Neural-network predictions for real and hypothetical materials (not simulated directly):

## ordered ZnTe₀.₂₅S₀.₇₅ (space group R3m, #160), S on the Zn site (S(Zn))
ML-r²SCAN+rVV10 with HSE06 band edges results
remark: further charges may be stable
transition level above valence band (0/-1): 0.66 eV

## ZnNpPt (space group Imma, #74)
ML-DFT (r2SCAN) results
formation energy: -0.73 eV/atom